Surrogate-model predictions

| Compound | Space group | Case | Theory | Result |
|---|---|---|---|---|
| wurtzite GaN | - | Clᵢ–Sc_Ga pair | ML-HSE06 | association energy (Fermi level in the middle of the gap, energy cost of separating the pair) 0.45 eV |
| rhombohedral perovskite LaAlO₃ | - | Kᵢ–Cuᵢ pair | surrogate HSE06 | association energy (Cuᵢ³⁺ + Kᵢ¹⁺ -> (Cuᵢ-Kᵢ)⁴⁺, energy cost of separating the pair) -0.27 eV |
| α-Al2O3 | R-3c | Fe on Al's site next to interstitial Cr | surrogate HSE06 | association energy (Fe_Al¹⁻ + Crᵢ¹⁺ -> (Fe_Al-Crᵢ)⁰, energy cost of separating the pair) 1.41 eV |
| rutile (TiO₂) | - | S_O–Nb_Ti pair | ML-HSE06 | association energy (Nb_Ti¹⁺ + S_O²⁺ -> (Nb_Ti-S_O)³⁺, energy cost of separating the pair) -0.13 eV |
| diamond cubic Si | Fd-3m, cubic | Zn_Si–Sr_Si pair | ML-HSE06 | association energy (Sr_Si⁰ + Zn_Si²⁻ -> (Sr_Si-Zn_Si)²⁻, energy cost of separating the pair) 1.46 eV |
| molybdenite (MoS₂) | P6₃/mmc, hexagonal | N_S–Al_Mo pair | ML-estimated HSE06 | association energy (Al_Mo¹⁻ + N_S⁰ + h⁺ -> (Al_Mo-N_S)⁰, energy cost of separating the pair) 0.43 eV |
| cubic Y2O3 | Ia-3 | Li on Y's site next to interstitial Ni | ML-predicted HSE06 | association energy (Li_Y¹⁻ + Niᵢ²⁺ -> (Li_Y-Niᵢ)¹⁺, energy cost of separating the pair) 2.53 eV |
| alpha-quartz GeO₂ | - | Kᵢ–S_O pair | ML-HSE06 | association energy (S_O⁰ + Kᵢ¹⁺ -> (S_O-Kᵢ)¹⁺, energy cost of separating the pair) 0.12 eV |
| Hf1 O2 | Pca2₁, orthorhombic | Coᵢ–Zr_Hf pair | estimated HSE06 | association energy (Fermi level at the conduction band minimum, energy cost of separating the pair) 0.12 eV |
| wurtzite AlN | - | Hᵢ–Br_N pair | ML-predicted HSE06 | association energy (neutral pair from neutral constituents, energy cost of separating the pair) 2.89 eV |
| Si2N2O | Cmc21 | In on Si's site next to O on N's site | ML-HSE06 | association energy (neutral pair from neutral constituents, energy cost of separating the pair) 5.53 eV |
| 3C-SiC | F-43m | Al on Si's site next to N on C's site | ML-HSE06 | association energy (Fermi level at the valence band maximum, energy cost of separating the pair) 0.71 eV |